Estimated by a model fitted to DFT

diamond cubic Si in Fd-3m, interstitial Co next to interstitial Co by ML-HSE06 hybrid DFT => pair binding energy (Co_i^1+ + Co_i^1+ ⇌ (Co_i–Co_i)^2+, isolated defects minus complex) -0.26 eV
rutile germanium dioxide in P4_2/mnm, Fe in an interstitial position neighboring Ge-site Na (Fe_i–Na_Ge) by ML-HSE06 hybrid DFT (remark: shallow levels aren't counted) => (1−/2−) charge transition level above the VBM 3.44 eV
ZnTe in F-43m, F migration by the interstitial mechanism, zinc-blende, charge +1 by ML-predicted HSE06 hybrid DFT => migration barrier 1.2 eV
4H-silicon carbide, Cd_i diffusion, 2+ charge state by surrogate r2SCAN meta-GGA => migration barrier 1.31 eV
zinc-blende InP in F-43m, Ga on P's site next to Si on In's site by ML-HSE06 hybrid DFT (remark: shallow levels aren't counted) => (0/1−) charge transition level above the VBM 0.85 eV
m-hafnium oxide, Be in an interstitial position neighboring Hf-site Ta (Be_i–Ta_Hf) by surrogate HSE06 hybrid DFT (remark: shallow levels aren't counted) => (0/1−) charge transition level above the VBM 5.15 eV
alpha-alumina in R-3c, Cr in an interstitial position neighboring Al-site Ni (Cr_i–Ni_Al) by ML-HSE06 hybrid DFT (remark: shallow levels aren't counted) => (2+/1+) charge transition level above the VBM 1.9 eV
cuprite cuprous oxide, Ca_i diffusion, 2+ charge state by ML-estimated r2SCAN meta-GGA => migration barrier 0.33 eV